Surrogate-model predictions

{"formula": "corundum (Al2O3)", "case": "Ca_Al-Sb_Al complex", "xc": "ML-estimated HSE06", "reaction energy gain for Ca_Al(0) + Sb_Al(+2) → Ca_Al–Sb_Al(+2) [eV]": 0.46}
{"formula": "α-quartz SiO2", "sg": "P3221", "case": "Mg on Si's site next to interstitial vanadium (V, which isn't a vacancy)", "xc": "estimated HSE06", "association energy (Fermi level at the valence band maximum, energy released on pairing) [eV]": 1.63}
{"formula": "monoclinic HfO2", "case": "Na at an interstitial site directly beside a single Si atom replacing Hf", "xc": "ML-estimated HSE06", "binding energy of the complex formed via Si_Hf(-1) + Na_i(+1) → Si_Hf–Na_i(0) [eV]": 1.07}
{"formula": "monoclinic Ga2O3", "case": "nearest-neighbor pair of strontium in place of one gallium atom and a Sb_Ga substitution", "xc": "ML-HSE06", "energy gain upon Sb_Ga(+2) + Sr_Ga(-1) → Sb_Ga–Sr_Ga(+1) [eV]": 0.83}